Read every value below as a machine-learned estimate of what the stated method would give, not as a calculation or measurement. Some random noise has been added.

In the case of an interface holding O at 0.60 monolayer coverage between Cr(110) and rock salt-type TaN(001) (remark: this method has passed no lab check, and failed one on pairs that react), the work of separation (relaxed, with the impurity staying on whichever surface gives the lower energy) from estimated r2SCAN+rVV10 is 1.96 J/m².
Checked the estimated HSE06 pairwise binding energy for an interstitial S atom and Cr at an interstitial site in adjacent positions in the GaSb lattice (remark: all defects neutral) and got 1.38 eV.
The entry for substitutional P at the SiGe(001) face beneath a layer of Er (remark: an idealized interface) records the estimated r2SCAN dopant segregation energy (best interface site relative to the semiconductor interior, negative if the interface is preferred) as -2.5 eV.
Our estimated r2SCAN estimate of the segregation energy (minimum dopant energy over interface sites minus its energy within the semiconductor) for the Ga_Si substitutional defect located at the Si(001)/BaGe6 boundary (remark: an idealized interface) is -1.0 eV.
What does estimated r2SCAN give for the relaxed work of adhesion of CoAl(110)/Mo-ended Mo3Si(001) (A15 structure) with a sheet density of 3.5e14 Cl atoms per cm² between film and substrate (remark: not checked against measurements)? about 0.73 J/m².
The predicted defect-defect binding energy for the 1NN complex of an extra O atom between lattice sites with a single Ti atom replacing Si in 4H-SiC (remark: all defects neutral), using estimated HSE06, is about 1.5 eV.
Within estimated r2SCAN, the interfacial work of separation (both surfaces relaxed, impurity retained by the one that binds it more strongly) for the Ni(111)/ZrN(110) (rock salt structure) junction incorporating 2.3e14 atoms/cm² of C (remark: not checked against measurements) comes to about 3.5 J/m².
Next is the C_i defect at the interface that Si(111) forms with Sr (remark: an idealized interface), where estimated r2SCAN puts the interface segregation energy (referenced to the dopant inside the semiconductor, negative if the best interface site attracts it) at -2.1 eV.
The value we adopt for the estimated r2SCAN dopant segregation energy of a single W interstitial at an interface site in the amorphous SiO2/Ge(001) stack (remark: an idealized interface; a learned potential made the glass) is -0.3 eV.
Q: What is the estimated r2SCAN work of separation after relaxation for Ru(0001) on Hf-ended aluminium diboride-type HfB2(0001) with Al at a coverage of 0.44 ML where the two meet (remark: not checked against measurements)? A: 3.1 J/m2.
Property: work of separation (relaxed separated slabs minus the joined interface, per unit area, with the impurity on its preferred side); system: the NiAl(110)/CoSi2(111) (fluorite structure) interface after the addition of 11.3 atoms/nm² of N (remark: not checked against measurements); estimated r2SCAN value: 2.00 J/m².
In this work, the best-site segregation energy for Ga on a host lattice site where HfRh meets Si(111) (remark: an idealized interface) at the estimated r2SCAN level is -1.2 eV.
